Machine-learning estimates, not calculations

Ag2ZnSiS4(010)/Er2O2Se(0001) by ML-r²SCAN+rVV10 -> work of separation 0.78 J/m^2
Mo3B2(100)/SrF2(110) by ML-r²SCAN+rVV10 (remark: this method failed a lab check: work of separation) -> work of separation 1.43 J/m^2
Pb(001)/FeB-type TiSi(110) interface by ML-r²SCAN+rVV10 (remark: this method has passed no lab check, and failed one on pairs that react) -> work of separation 1.18 J/m^2
P6/mmm LaZn5(10-10) on Fm-3m SrS(100) by ML-r²SCAN+rVV10 (remark: this method failed a lab check: work of separation) -> work of separation 0.95 J/m^2
LiBr(100)/LaTaO4(100) by ML-r²SCAN+rVV10 -> work of separation 0.83 J/m^2
Ta4AlC3(0001)/V3B2(110) by ML-r²SCAN+rVV10 -> work of separation 5.81 J/m^2
Sn(110)/LiPb(11-20) by ML-r²SCAN+rVV10 -> work of separation 0.89 J/m^2
Im-3m W(110) on R-3 CaSnF6(01-12) by ML-r²SCAN+rVV10 (remark: this method failed a lab check: work of separation) -> work of separation 0.67 J/m^2
ZrS(001)/TiAlN2(110) [rock salt (100)] by ML-r²SCAN+rVV10 -> work of separation 1.02 J/m^2
PrOI(001)/cubic SrZrO3(100) by ML-r²SCAN+rVV10 -> work of separation 0.37 J/m^2
HoHg(100)/SrSe(100) by ML-r²SCAN+rVV10 (remark: this method failed a lab check: work of separation) -> work of separation 1 J/m^2
Pd3Te2(110)/IrSi(101) by ML-r²SCAN+rVV10 -> work of separation 2.56 J/m^2
Sm2O2Te(101)/ThO2(111) by ML-r²SCAN+rVV10 -> work of separation 0.95 J/m^2
Cmcm ZrSi2(010) on P4/mmm CuAu(001) by ML-r²SCAN+rVV10 -> work of separation 3.52 J/m^2
Pd2Ge(10-10)/TaC(100) by ML-r²SCAN+rVV10 -> work of separation 2.13 J/m^2
ThNi2(0001)/YbSi2(11-20) by ML-r²SCAN+rVV10 -> work of separation 3.66 J/m^2
SrO(100)/LuNbO4(110) by ML-r²SCAN+rVV10 -> work of separation 0.99 J/m^2
Au(001)/TiSi2(010) (C49 type) interface by ML-r²SCAN+rVV10 (remark: this method has passed no lab check, and failed one on pairs that react) -> work of separation 2.84 J/m^2
ZrTe3(001)/GaP(100) by ML-r²SCAN+rVV10 (remark: this method failed a lab check: work of separation) -> work of separation 0.41 J/m^2
Pt2B(0001)/MoN(11-20) by ML-r²SCAN+rVV10 -> work of separation 3.03 J/m^2
PbS(100)/LaCuO2(01-12) by ML-r²SCAN+rVV10 -> work of separation 0.61 J/m^2
I4/mmm Pt2Si(101) on Fm-3m ScAs(100) by ML-r²SCAN+rVV10 -> work of separation 1.81 J/m^2
Pt5Se4(001)/Ge(110) by ML-r²SCAN+rVV10 (remark: this method failed a lab check: work of separation) -> work of separation 1.23 J/m^2
CoAl(110)/cubic GaN(110) by ML-r²SCAN+rVV10 (remark: this method failed a lab check: work of separation) -> work of separation 2.22 J/m^2